{"compound": "NiPd6InTe", "space_group": "Immm", "method": "ML-LDA", "Young's modulus [GPa]": 138}
{"compound": "AuCo6P4", "space_group": "#187", "method": "ML-r2SCAN", "spin polarization P at the Fermi energy [%]": 20}
{"compound": "AuCu4Si", "space_group": "#12", "method": "ML-r2SCAN", "−Re(ε)/Im(ε) at a wavelength of 633 nm": 0.94}
{"compound": "KCsPdO2", "space_group": "Cccm", "system": "at 300 K", "method": "ML-r2SCAN+U", "median τ of heat-carrying phonons [ps]": 3.95}
{"compound": "cubic YNiBi(110)/orthorhombic Cs2S3(010) junction", "method": "ML-r2SCAN+rVV10 with HSE06 band edges", "band offset CBM(YNiBi) − CBM(Cs2S3) [eV]": -0.36}
{"compound": "BeCu2Pd2", "space_group": "#12", "method": "ML-r2SCAN", "minimum unscreened plasma energy over polarizations [eV]": 6.20}
{"compound": "Cl16H4Na2PuSc", "space_group": "#123", "method": "ML-r2SCAN+rVV10", "m_h* along c [m_e]": 5.3}
{"compound": "Hf3FeSiNi13Ir", "space_group": "Pnma", "method": "ML-r2SCAN", "elastic constant C44 [GPa]": 105.1}
{"compound": "BaO5Te2", "space_group": "#60", "system": "for T = 300 K", "method": "ML-r2SCAN", "percentage contribution of tunneling to thermal conductivity": 29.1}
{"compound": "Nb2Pb4S8Ta", "space_group": "#13", "method": "ML-r2SCAN+rVV10", "CIELAB lightness": 68.0}
{"compound": "Rb2Tc(H2O2)(CB)4", "space_group": "#15", "method": "ML-r2SCAN shifted to the HSE06 gap", "direct contribution to the absorption coefficient at 589 nm [per μm]": 1.7}
{"compound": "BiCs3Te3", "space_group": "#62", "method": "ML-r2SCAN", "polaron mass for electrons [m_e]": 3.10}
{"compound": "Al6IrMg4Y13", "space_group": "#8", "method": "ML-r2SCAN", "550 nm reflectance [%]": 53.5}
{"compound": "Ag14AlIn", "space_group": "#38", "method": "ML-r2SCAN", "shear sound velocity [km s⁻¹]": 1.67}
{"compound": "In4MgMnS8", "space_group": "#160", "system": "for T = 300 K", "method": "ML-r2SCAN", "median heat-carrier MFP [nm]": 139}
{"compound": "Hf4OS7", "space_group": "#12", "system": "for T = 300 K", "method": "ML-r2SCAN", "ω at 50% κ_ph accumulation [cm-1]": 39.0}